Q: What does ML-r2SCAN+rVV10 give for amorphous Hf8Te46Se46 (at.%) (remark: a learned potential made the glass)?
A: The energy of formation ΔEf is -0.13 eV atom⁻¹.

Task: estimate the ML-r2SCAN+rVV10 result for amorphous (B2O3)0.451(In2O3)0.23(ZrO2)0.23(Ga2O3)0.088 (remark: a learned potential made the glass).
Answer: energy of formation ΔEf -2.45 eV atom⁻¹

Q: What does ML-r2SCAN+rVV10 give for amorphous Mg54Mo46 oxide (remark: a learned potential made the glass)?
A: The energy of formation ΔEf is -2.60 eV atom⁻¹.

Task: estimate the ML-r²SCAN result for amorphous Ca58Ta38B4 (at.%) (remark: a learned potential made the glass).
Answer: energy of formation ΔEf 0.26 eV atom⁻¹